Formula	Functional	Remark	Young's modulus of elasticity [GPa]
a-Ta71Cu14Ir9Pt6 (at.%)	ML-r²SCAN	a learned potential made the glass; the modulus is about 15% above a fully relaxed glass's	151